Estimated by a model fitted to DFT

monoclinic InNbO4(11-1) on tetragonal BaS3(001) | surrogate r2SCAN+rVV10 | work of interfacial separation: 0.68 J m-2
hexagonal Zn(0001) on orthorhombic BaGeO3(001) | surrogate r2SCAN+rVV10 (remark: this method failed a lab check: work of separation) | work of interfacial separation: 0.73 J m-2
tetragonal PbTiO3(100) on rhombohedral NaLuS2(10-14) | surrogate r2SCAN+rVV10 | work of interfacial separation: 1.64 J m-2
tetragonal Ni3P(100) on rutile IrO2(110) | surrogate r2SCAN+rVV10 | work of interfacial separation: 2.53 J m-2
Mg(0001) deposited on Pb-terminated PbTiO3(100) (tetragonal perovskite structure) | surrogate r2SCAN+rVV10 (remark: this method failed a lab check: a work of adhesion's change between two substrates) | work of separation (WoS): 0.65 J m-2
hexagonal NbB2(10-11) on cubic BaSe(100) | surrogate r2SCAN+rVV10 (remark: this method failed a lab check: work of separation) | work of interfacial separation: 0.77 J m-2
hexagonal ScB2(10-11) on fcc Pd(100) | surrogate r2SCAN+rVV10 | work of interfacial separation: 4.05 J m-2
cubic PdCu3(100) on monoclinic Ta2Se3(10-1) | surrogate r2SCAN+rVV10 | work of interfacial separation: 1.35 J m-2
cubic RbF(100) on PbFCl-type CaHBr(001) | surrogate r2SCAN+rVV10 | work of interfacial separation: 0.16 J m-2
fcc Pd(110) on rhombohedral RbLaS2(10-14) | surrogate r2SCAN+rVV10 (remark: this method failed a lab check: work of separation) | work of interfacial separation: 1.49 J m-2
rock-salt ThP(100) on orthorhombic V3B4(001) | surrogate r2SCAN+rVV10 | work of interfacial separation: 3.49 J m-2
P63/mmc Nb4AlC3(0001) on Fdd2 PdF4(010) | surrogate r2SCAN+rVV10 (remark: this method failed a lab check: work of separation) | work of interfacial separation: 7.2 J m-2